Rough figures, taken from calculations and perturbed at random

zinc blende GaAs in F4̄3m, No. 216, arsenic-copper pair (As(Ga)–Cu(Ga))
functional: approximate HSE06 hybrid DFT
(−/0) charge transition level above the VBM: 1.16 eV

cubic Y₂O₃ in Ia3̄, No. 206, zirconium replacing yttrium
functional: approximate HSE06 hybrid DFT
(−/0) charge transition level above the VBM: 5.25 eV

bcc Mo in Im3̄m, No. 229, migration of the Cu(Mo)–V(Mo) pair
functional: approximate r2SCAN meta-GGA
E_mig for 3D diffusion: 1.27 eV

monoclinic HfO₂, indium-lanthanum pair (In(Hf)–La(Hf))
functional: approximate HSE06 hybrid DFT
remark: the host may rearrange around In_Hf–La_Hf(0)
(2−/0) charge transition level above the VBM: 1.35 eV

α-Al₂O₃, zinc-zinc pair (Zn(Al)–Zn(Al))
functional: approximate HSE06 hybrid DFT
pairing energy (energy cost of separating the pair) for (Zn(Al)–Zn(Al))²⁺ formed from Zn(Al)⁺ + Zn(Al)⁺: -0.07 eV

beta-Si3N4 in P63/m, P on Si's site next to interstitial H
functional: approximate HSE06 hybrid DFT
(2−/0) charge transition level above the VBM: 4 eV

rock salt TaC in Fm3̄m, No. 225, migration of the Cu(Ta)–V(Ta) pair
functional: approximate r2SCAN meta-GGA
E_mig for 3D diffusion: 4.66 eV

wurtzite GaN, beryllium-vacancy pair (Be(Ga)–V(N))
functional: approximate HSE06 hybrid DFT
pairing energy (energy cost of separating the pair) for (Be(Ga)–V(N))⁰ formed from Be(Ga)⁻ + V(N)⁺: 1.15 eV

rutile TiO₂, aluminum-hydrogen pair (Al(Ti)–Hᵢ)
functional: approximate HSE06 hybrid DFT
remark: sensitive to the host's soft mode
pairing energy (energy cost of separating the pair) for (Al(Ti)–Hᵢ)⁰ formed from Al(Ti)⁻ + Hᵢ⁺: -0.39 eV

molybdenite (MoS₂) in P6₃/mmc, No. 194, carbon-vacancy pair (C(S)–V(Mo))
functional: approximate HSE06 hybrid DFT
remark: C_S–v_Mo(-2) can rearrange into a lower defect; C_S–v_Mo can rearrange into a lower defect
pairing energy (energy cost of separating the pair) for (C(S)–V(Mo))²⁻ formed from C(S)⁻ + V(Mo)⁻: 0.67 eV

diamond-cubic Ge in Fd-3m, Al on Ge's site next to interstitial Li
functional: approximate HSE06 hybrid DFT
pairing energy (energy cost of separating the pair) for (Al(Ge)–Liᵢ)⁰ formed from Al(Ge)⁻ + Liᵢ⁺: 0.29 eV

wurtzite ZnO in P6₃mc, No. 186, migration of the Ca(Zn)–V(Zn) pair, q=-2
functional: approximate r2SCAN meta-GGA
barrier to migration along the (0 0 1) plane: 1.14 eV

zinc-blende GaP in F-43m, N on P's site next to Te on P's site
functional: approximate HSE06 hybrid DFT
pairing energy (energy cost of separating the pair) for (N(P)–Te(P))⁺ formed from N(P)⁰ + Te(P)⁺: -0.17 eV

c-Si, carbon-germanium pair (C(Si)–Ge(Si))
functional: approximate HSE06 hybrid DFT
pairing energy (energy cost of separating the pair) for neutral defects: -0.06 eV

C54 TiSi₂ in Fddd, No. 70, migration of the Re(Ti)–V(Ti) pair
functional: approximate r2SCAN meta-GGA
remark: In r2SCAN the search met a form with two or more host atoms on other elements' sites, 1.6 eV under the path's top
E_mig for 3D diffusion: 5.5 eV

4H-SiC in P63mc, As on Si's site next to a vacancy of Si
functional: approximate HSE06 hybrid DFT
remark: As_Si–v_Si(0) can rearrange into a lower defect; As_Si–v_Si can rearrange into a lower defect; v_Si can rearrange into a lower defect
pairing energy (energy cost of separating the pair) for neutral defects: 2.7 eV

monoclinic Ga₂O₃, carbon-gallium pair (C(O)–Gaᵢ)
functional: approximate HSE06 hybrid DFT
pairing energy (energy cost of separating the pair) for neutral defects: 3.89 eV

zinc blende AlAs, beryllium-oxygen pair (Be(Al)–O(As))
functional: approximate HSE06 hybrid DFT
pairing energy (energy cost of separating the pair) for neutral defects: 2.55 eV

ZrHfO₄ in Pc, No. 7, yttrium-vacancy pair (Y(Zr)–V(O)), an ordered alloy
functional: approximate HSE06 hybrid DFT
pairing energy (energy cost of separating the pair) for neutral defects: 3.22 eV

zinc blende BN in F4̄3m, No. 216, manganese diffusing interstitially, q=+2, unpaired electrons: 1
functional: approximate r2SCAN meta-GGA
remark: If the spin changes on the way, to 3 unpaired electrons, the barrier in r2SCAN could be as low as 2.72 eV; If the spin changes on the way, to 3 unpaired electrons, the barrier in HSE06 could be as low as 2.59 eV
E_mig for 3D diffusion: 2.28 eV

HfSiO₄ in I4₁/amd, No. 141, lanthanum-vacancy pair (La(Hf)–V(O))
functional: approximate HSE06 hybrid DFT
(+/2+) charge transition level above the VBM: 0.08 eV

rutile SnO2 in P42/mnm, Al on Sn's site next to Ga on Sn's site
functional: approximate HSE06 hybrid DFT
remark: the host may rearrange around Al_Sn–Ga_Sn(+1); a lower state of Al_Sn–Ga_Sn(+1) may be missing
pairing energy (energy cost of separating the pair) for (Al(Sn)–Ga(Sn))⁺ formed from Al(Sn)⁰ + Ga(Sn)⁺: 1.1 eV

cubic diamond (C), beryllium-magnesium pair (Be(C)–Mg(C))
functional: approximate HSE06 hybrid DFT
(0/+) charge transition level above the VBM: 0.29 eV

zinc blende ZnS in F4̄3m, No. 216, titanium diffusing interstitially, q=+1, unpaired electrons: 3
functional: approximate r2SCAN meta-GGA
remark: If the spin changes on the way, to 1 unpaired electrons, the barrier in r2SCAN could be as low as 1.22 eV; If the spin changes on the way, to 1 unpaired electrons, the barrier in HSE06 could be as low as 1.34 eV
E_mig for 3D diffusion: 1.35 eV

m-ZrO₂, carbon-vacancy pair (C(O)–V(O))
functional: approximate HSE06 hybrid DFT
remark: C_O–v_O(+8) is lower with its parts further apart; the host may rearrange around C_O–v_O(+8); C_O–v_O(+8) may not be converged; C_O–v_O(+6) may not be converged
(6+/8+) charge transition level above the VBM: 1.22 eV

rhombohedral LaAlO3 in R-3c, F on O's site next to Mg on Al's site
functional: approximate HSE06 hybrid DFT
pairing energy (energy cost of separating the pair) for neutral defects: 5.77 eV

C-type Sc₂O₃, fluorine-magnesium pair (F(O)–Mg(Sc))
functional: approximate HSE06 hybrid DFT
remark: a level of F_O–Mg_Sc(-2) may be missing
(2−/0) charge transition level above the VBM: 5.99 eV

hexagonal La2O3 in P-3m1, F on O's site next to Zr on La's site
functional: approximate HSE06 hybrid DFT
(+/2+) charge transition level below the CBM: 0.84 eV

fluorite CaF₂, fluorine-fluorine pair (Fᵢ–Fᵢ)
functional: approximate HSE06 hybrid DFT
(0/+) charge transition level above the VBM: 1.09 eV

orthorhombic NiSi in Pnma, No. 62, migration of the Nb(Ni)–V(Ni) pair
functional: approximate r2SCAN meta-GGA
migration energy along [0 1 0]: 1.5 eV

wurtzite AlN in P6₃mc, No. 186, carbon-sulfur pair (C(N)–S(N))
functional: approximate HSE06 hybrid DFT
(+/2+) charge transition level above the VBM: 0.49 eV

ZnGaInO₄ in P2/m, No. 10, vacancy-hydrogen pair (V(Zn)–Hᵢ), an ordered alloy
functional: approximate HSE06 hybrid DFT
pairing energy (energy cost of separating the pair) for (V(Zn)–Hᵢ)⁻ formed from V(Zn)²⁻ + Hᵢ⁺: 2.66 eV